A fitted model's guesses for possibly hypothetical materials:

According to ML-r2SCAN, quasi-harmonic to first order, YMnV3Fe2C2 (space group Cmc21) has a r2SCAN-calculated average linear thermal expansivity at room temperature of 7.6 ppm/K.